Neural-network predictions for possibly hypothetical materials (not calculations)

Crystal  Space group  System  Method  Remark  Result
orthorhombic Ca2Pb  Pnma  at 300 K  ML-r2SCAN  -  lattice contribution to thermal conductivity in the isotopically pure limit 1.2 W/m-K
In3Zr electrode on a-HfO2  -  -  ML-r2SCAN  a learned potential made the glass; this method failed a lab check  gate electrode EWF 3.9 eV
hexagonal Zn  P6_3/mmc  dilute-limit As incorporation  ML-r2SCAN  -  solution enthalpy referenced to the pure solute element 0.7 eV
amorphous La0.94Ta0.06O1.56  -  -  ML-r2SCAN  a learned potential made the glass  dielectric constant κ (static) 27
(101)-oriented tetragonal Rh2Ti surface  I4/mmm  -  ML-r2SCAN  -  energy of oxygen adsorption with the regularized-restored SCAN (r²SCAN) functional -1.4 eV
orthorhombic Ag12Pd3PtSc6Y2  Pmm2  -  ML-r2SCAN  -  ΔHf -0.4 eV per atom
Tl2Mn3F8  Cmmm  (110) surface  ML-r²SCAN+U  -  E_surf 0.4 J m⁻²
S in the Al matrix (T = 400 K)  -  -  ML-r2SCAN  -  free energy of solute segregation to grain boundaries -1.1 eV
Nb3Ga/BP(110) Schottky contact  -  -  ML-r2SCAN  -  interface energy per unit area 1.0 J m⁻²
a-Al0.7Zr0.3O1.65 on InSb  -  -  ML-r²SCAN with hybrid band edges  a learned potential made the glass; this method failed a lab check  conduction band offset (CBO, Al0.7Zr0.3O1.65 relative to InSb) 3.3 eV
(110)-oriented tetragonal Cu8Pd surface  I4/mmm  -  ML-r2SCAN  -  workfunction 4.6 eV
(110)-oriented monoclinic AsSe4Si2Te2 surface  C2/c  -  ML-r²SCAN+rVV10  -  ionization energy 5.4 eV